compound; method; remark; elastic modulus (E) [GPa]
non-crystalline hafnium-phosphorus-nitrogen (4 at.% Hf, 50 at.% P and 46 at.% N, ρ = 2.811 g/cm³); ML-r2SCAN+rVV10; a learned potential made the glass; 204